Predictions of a model fitted to DFT for real and hypothetical materials (not first-principles results).

amorphous Fe62Ca35P3 oxide by ML-r2SCAN with HSE06's shift (remark: a learned potential made the glass; this method failed a lab check) => predicted optical gap E_opt from Tauc extrapolation 4.2 eV
triclinic AgAlRh₄Se₈ (space group P-1, triclinic) by ML-DFT-r2SCAN => G 36 GPa
orthorhombic CsY₂AuTe₄ (space group Cmcm, orthorhombic) by ML-DFT-HSE06 => predicted VBM–CBM gap 1.1 eV
monoclinic Fe₃Co₂Ge(100) surface (space group C2/m, monoclinic) by ML-RPBE => H adsorption energy (RPBE) -0.5 eV
cubic La₃SC (space group Pm-3m, cubic), S and La on each other's sites, charge: 0 by ML-DFT-r2SCAN => antisite pair formation energy (nearby sites) 5.6 eV
orthorhombic Zr₂AgB₃ (space group Cmc2₁, orthorhombic) by ML-DFT-r2SCAN => G 115 GPa
NaLuZnWO6 (space group P21), Na and Lu on each other's sites, charge: 0 by ML-DFT-r2SCAN => antisite pair formation energy (nearby sites) 1.0 eV
NbRh₃ contact on ZnO (0001) by ML-DFT-r2SCAN => specific interfacial energy 1.2 J/m^2
a-La₀.₆₅Ba₀.₁₈Zn₀.₁₇O₁.₃₃ by ML-r2SCAN with HSE06's shift (remark: a learned potential made the glass; this method failed a lab check) => predicted optical gap E_opt from Tauc extrapolation 4.4 eV
Rh host with Zn solute at T = 900 K by ML-DFT-r2SCAN => free energy of grain boundary segregation -0.2 eV
cubic K₈SnSb₄ (space group Fd-3m, cubic), neutral vacant Sb site (Va_Sb), Sb-rich regime by ML-r2SCAN+rVV10 => defect formation enthalpy ΔHf 1.9 eV
tetragonal Ni₈Ga₂P (space group I4/mmm, tetragonal) by ML-DFT-r2SCAN => predicted VBM–CBM gap 0.0 eV
Pr2Ga4Ni9Ge12Ir12 (space group P2) by ML-DFT-r2SCAN => formation energy per atom -0.4 eV atom⁻¹
Fm-3m Cu (111) covered by Ia-3 Gd₂O₃ (110) by ML-r2SCAN+rVV10 (remark: this method failed a lab check) => interface separation energy 1.3 J/m^2
P63/mmc YCuO2(11-22) on Pnma NiSi(111) by ML-r2SCAN+rVV10 (remark: this method failed a lab check) => interface separation energy 2.2 J/m^2
orthorhombic Ge₄O₅ (space group Cmcm, orthorhombic) by ML-r2SCAN+U and HSE06 => ε(0) 14